Estimates from a network trained on simulations for possibly hypothetical materials.

formula, symmetry, theory, estimated electronic band gap [eV]
ordered Cs₁.₅K₀.₅MnCl₄, P3̄m1, ML-r2SCAN+U+rVV10, 4.74
CuZrY₂RbSe₂S₄, Cm, ML-r²SCAN, 1.12